film of chalcopyrite CuAlTe2(110) on tetragonal Ba4Sb2O(101) by ML-r2SCAN+rVV10 with HSE06 band edges -> VBM of CuAlTe2 relative to Ba4Sb2O -0.69 eV
Hg2CaO2 (space group R-3m, no. 166) by ML-hybrid DFT (HSE06) -> estimated VBM–CBM gap 2.17 eV
Fm-3m ScB12(110) on R-3 BiI3(01-12) by ML-r2SCAN+rVV10 with HSE06 band edges (remark: this method failed a lab check) -> n-type barrier height 0.68 eV
PtAg11CrMo3 (space group Amm2, no. 38) by ML-DFT (r2SCAN) -> compression modulus 128 GPa
W2MnK2O8 (space group Pmna, no. 53) by ML-r2SCAN+U and HSE06 -> ε(0) 7.8
Co3Ag on amorphous SiO2 by ML-DFT (r2SCAN) (remark: a learned potential made the glass; this method failed a lab check) -> EWF 3.92 eV
film of tetragonal MnIr(112) on tetragonal SiS2(100) by ML-r2SCAN+rVV10 (remark: this method failed a lab check) -> work of interfacial separation 2.04 J/m2
triclinic Al$_{2}$Ga$_{4}$P$_{6}$Au$_{3}$N$_{3}$ (space group P$\bar{1}$), Au–N exchange defect, charge: 0 by ML-r2SCAN+rVV10 -> E_f (close antisite pair) 2.70 eV